Surrogate-model predictions

At the ML-estimated HSE06 level, Ni on Si's site next to S on Si's site in diamond cubic Si in Fd-3m shows a binding energy Eb for Ni_{Si}^{×} + S_{Si}^{•} -> (Ni_{Si}–S_{Si})^{•} (energy released on pairing) of 1.52 eV.
At the ML-predicted HSE06 level, B on Si's site next to interstitial Cl in 4H-SiC in P63mc shows a binding energy Eb for B_{Si}^{×} + Cl_{i}^{•} -> (B_{Si}–Cl_{i})^{•} (energy released on pairing) of 1.59 eV.
According to surrogate HSE06, Re on Si's site next to Sn on Si's site in alpha-quartz SiO2 in P3221 has a binding energy Eb for Re_{Si}^{••} + Sn_{Si}^{×} -> (Re_{Si}–Sn_{Si})^{••} (energy released on pairing) of 0.17 eV.
According to surrogate HSE06, the Ge–Hf complex (Ge_{Ga}–Hf_{Ga}) in wurtzite gallium nitride in P6_3mc has a binding energy Eb for neutral pair from neutral constituents (energy released on pairing) of -0.43 eV.